Output of a DFT surrogate for known or invented materials (not simulated directly).

Formula & Space group & Method & E_form [eV per atom] \\
\hline
CaSb2Te2S2 & No. 2 & ML-HSE06+D3 & -0.74 \\
La2Zr4Ti2N9 & No. 12 & ML-r²SCAN & -1.76 \\